Machine-learning estimates, not calculations

Fm-3m LaSe(100) grown on Fm-3m ThP(100) by ML-predicted r2SCAN+rVV10 => work of separation 1.8 J/m²
Fd-3m NdMg2(111) on P63mc GaN(0001)B by ML-predicted r2SCAN+rVV10 (remark: this method failed a lab check: work of separation) => work of separation 3.62 J/m²
R32 Ni3S2(10-11) grown on Fd-3m ZrW2(111) by ML-predicted r2SCAN+rVV10 => work of separation 3.78 J/m²
Im-3m Cr(110) on Pa-3 PdAs2(110) by ML-predicted r2SCAN+rVV10 => work of separation 3.03 J/m²
La(111) bonded to Ti-ended Ti3SiC2(0001) (312 MAX structure) by ML-predicted r2SCAN+rVV10 (remark: this method has passed no lab check, and failed one on pairs that react) => work of separation 2.63 J/m²
Fm-3m LiI(100) grown on I-4 ZnIn2Te4(100) by ML-predicted r2SCAN+rVV10 => work of separation 0.2 J/m²
Cmcm TiSi2(010) grown on Pc Ag2ZnSiO4(010) by ML-predicted r2SCAN+rVV10 (remark: this method failed a lab check: work of separation) => work of separation 2.17 J/m²
Pmc2_1 AlGaN2(100) [wurtzite (11-20)] grown on R-3c LaAlO3(10-14) by ML-predicted r2SCAN+rVV10 => work of separation 2.16 J/m²
Pm-3m ScAl3(111) grown on Cm ScAl3N4(010) [wurtzite (11-20)] by ML-predicted r2SCAN+rVV10 (remark: this method failed a lab check: work of separation) => work of separation 1.8 J/m²
Pmmn Cu3Al(021) grown on Cmcm YGe(001) by ML-predicted r2SCAN+rVV10 => work of separation 2.16 J/m²
Fm-3m DyH2(111) grown on P6_3/mmc Pr(0001) by ML-predicted r2SCAN+rVV10 => work of separation 1.73 J/m²
Ag(001) bonded to Si2N2O(110) (sinoite structure) by ML-predicted r2SCAN+rVV10 (remark: this method failed its lab check) => work of separation 1.18 J/m²
P6_3/mmc Mg(0001) grown on Pm-3m VIr3(111) by ML-predicted r2SCAN+rVV10 => work of separation 3.26 J/m²
Pnma PdGe(111) grown on Fm-3m Li2S(111) by ML-predicted r2SCAN+rVV10 (remark: this method failed a lab check: work of separation) => work of separation 0.88 J/m²
P4/mmm CoPt(101) grown on P6_3mc BeO(10-10) by ML-predicted r2SCAN+rVV10 (remark: this method failed a lab check: work of separation) => work of separation 1.59 J/m²
Pnma Ni2Si(101) grown on P-6m2 WC(10-11) by ML-predicted r2SCAN+rVV10 => work of separation 4.45 J/m²
I4/mcm W5Si3(100) grown on P6_3/mmc Os(10-11) by ML-predicted r2SCAN+rVV10 => work of separation 4.02 J/m²
Fm-3m Co(100) grown on I4_1/amd BaCu2O2(112) by ML-predicted r2SCAN+rVV10 (remark: this method failed a lab check: work of separation) => work of separation 1.89 J/m²
Fm-3m CeO2(111) grown on Cmc2_1 Rb2S3(110) by ML-predicted r2SCAN+rVV10 => work of separation 0.39 J/m²
Pnnm CrB4(100) grown on P6_3/mmc BaNiO3(10-10) by ML-predicted r2SCAN+rVV10 (remark: this method failed a lab check: work of separation) => work of separation 2.99 J/m²
Fm-3m Au(100) grown on Pnma BaCu2Se2(100) by ML-predicted r2SCAN+rVV10 (remark: this method failed a lab check: work of separation) => work of separation 1.73 J/m²
Fm-3m InTe(111) grown on Pm-3m MgPd(111) by ML-predicted r2SCAN+rVV10 => work of separation 2.32 J/m²
Fm-3m LuS(100) grown on R-3m Ti8C5(01-12) by ML-predicted r2SCAN+rVV10 => work of separation 1.66 J/m²
P-6m2 WN(0001) grown on I4/m Hf5Te4(110) by ML-predicted r2SCAN+rVV10 => work of separation 2.97 J/m²